ML estimates for real and hypothetical materials (not first-principles results)

the interface between Sc0.6Ga0.4O1.5 and Ge was studied in ML-r2SCAN with hybrid band edges (remark: a learned potential made the glass; this method failed a lab check), where its electron barrier equals 1.99 eV. Within ML-r²SCAN, V3NiIr2 (Cmmm, orthorhombic) is found to have a shear modulus of 118 GPa.